Rough figures, taken from calculations and perturbed at random

{"formula": "diamond cubic Si", "sg": "Fd-3m", "case": "Zn occupying one Si site as a nearest neighbour of one S atom in place of a host Si atom", "xc": "approximate HSE06", "remark": "at or just beyond a band edge in HSE06", "transition level below conduction band (0/-1) [eV]": -0.17}